# ML estimates (not calculations)

Calculations on KNaMnW2O6 (#4) with ML-r2SCAN+U yield an energy of formation of -2.06 eV per atom.

Calculations on SrCaZnAl (#123) with ML-r2SCAN yield an energy of formation of -0.18 eV per atom.